A fitted model's guesses for possibly hypothetical materials

Calculations on La4Sc6Te3S10O2 in Immm with ML-r²SCAN+rVV10 yield an isotopically pure average lattice thermal conductivity at 300 K (r2SCAN, BTE) of 2.3 W m-1 K-1.

Calculations on the tetragonal TiAl(101)/tetragonal MgF2(100) interface with ML-r²SCAN+rVV10 with HSE06 band edges (remark: this method failed a lab check) yield an n-SBH of 2.5 eV.

Calculations on ThPbBr2Cl4 in P-1 with ML-HSE06 yield a predicted band gap Eg of 4.7 eV.

Calculations on the junction between Al0.875Ga0.125As and In0.125Ga0.875As, (110) orientation, at the in-plane lattice constant of In0.125Al0.875As with ML-HSE06 + spin-orbit coupling (remark: this method failed a lab check) yield a barrier height for holes going from Al0.875Ga0.125As to In0.125Ga0.875As of -0.5 eV.

With ML-r²SCAN+rVV10, we obtain for F-43m CdTe(100) on R-3m RbDyS2(0001) (remark: this method failed a lab check) an ideal work of separation of 0.3 J/m2.

With ML-r2SCAN, we obtain for V5Mo2N7 in P-3m1 a predicted band gap Eg of 0.0 eV.

Calculations on amorphous Si78Mg22 oxynitride with 69% N with ML-r²SCAN+rVV10 (remark: a learned potential made the glass) yield a volumetric mass density of 2.9 g/cm^3.

Calculations on O10H10I2Cu2N2 in P-1 with ML-r²SCAN+rVV10 yield an electron band mass of 13 m_e.

Calculations on Sn3MgTe4 in P-43m with ML-GW (G0W0 from r²SCAN) yield a predicted band gap Eg of 0.9 eV.

With ML-r²SCAN+rVV10 with HSE06 band edges, we obtain for orthorhombic Zn2SnO4(010) [spinel (110)] deposited on cubic PbS(100) a barrier height for holes going from Zn2SnO4 to PbS of -2.3 eV.

With ML-r2SCAN, we obtain for the (111) surface of HgZn7Fe8P8S8 in P1 a surface energy γ of 0.8 J/m2.

Calculations on trigonal ZrSe2(0001) deposited on monoclinic Bi2Se3O10(100) with ML-r²SCAN+rVV10 with HSE06 band edges yield a barrier height for holes going from ZrSe2 to Bi2Se3O10 of 3.1 eV.